Neural-network predictions for possibly hypothetical materials.

formula  theory  density [g/cm³]
amorphous Al-Sr-Y-O-N (cation ratio Al:Sr:Y = 83:14:3, N/(N+O) = 0.08)  an ML model of a learned potential  3.26
amorphous Te-Mg-O-N (cation ratio Te:Mg = 87:13, N/(N+O) = 0.16)  an ML model of a learned potential  4.62
amorphous SiMgOx (Si:Mg = 88:12)  an ML model of a learned potential  2.24
amorphous Ge–Si–As–Te–Se (49 at.% Ge, 6 at.% Si, 6 at.% As, 12 at.% Te and 27 at.% Se)  an ML model of a learned potential  4.70
amorphous Ge–Te (55 at.% Ge and 45 at.% Te)  an ML model of a learned potential  5.32
amorphous Si–Se (12 at.% Si and 88 at.% Se)  an ML model of a learned potential  3.73
amorphous Si-Y-Sc-O-N (cation ratio Si:Y:Sc = 81:10:9, N/(N+O) = 0.27)  an ML model of a learned potential  2.89
amorphous As–Te (14 at.% As and 86 at.% Te)  an ML model of a learned potential  5.75
amorphous Ta50Sb43Ti7 oxynitride with 10% N  an ML model of a learned potential  5.88
amorphous Si-Al-O-N (cation ratio Si:Al = 76:24, N/(N+O) = 0.18)  an ML model of a learned potential  2.50
amorphous Sb–Te–S (19 at.% Sb, 37 at.% Te and 44 at.% S)  an ML model of a learned potential  4.62
amorphous Al0.44Sc0.34Si0.22Ox  an ML model of a learned potential  3.05
amorphous Ga19S81  an ML model of a learned potential  2.47
amorphous As–Se–S (5 at.% As, 9 at.% Se and 86 at.% S)  an ML model of a learned potential  2.28
amorphous Ti0.52Si0.32Y0.16Ox  an ML model of a learned potential  3.75
amorphous Si30As8S62  an ML model of a learned potential  1.82
amorphous Ge–Si–As–Te–Se (11 at.% Ge, 8 at.% Si, 24 at.% As, 50 at.% Te and 7 at.% Se)  an ML model of a learned potential  4.89
amorphous GaMgOx (Ga:Mg = 92:8)  an ML model of a learned potential  4.18
amorphous Y0.29Ta0.26Sc0.24Si0.21Ox  an ML model of a learned potential  5.18
amorphous Se52Sr24Sc24 oxynitride with 37% N  an ML model of a learned potential  4.13
amorphous Ge–Si–As–Te–Se (14 at.% Ge, 27 at.% Si, 10 at.% As, 41 at.% Te and 8 at.% Se)  an ML model of a learned potential  4.39
amorphous Si-Al-O-N (cation ratio Si:Al = 65:35, N/(N+O) = 0.27)  an ML model of a learned potential  2.66
amorphous Al72La14Y11Si3 oxide  an ML model of a learned potential  3.79
amorphous Ge–Sb–S (29 at.% Ge, 12 at.% Sb and 59 at.% S)  an ML model of a learned potential  3.34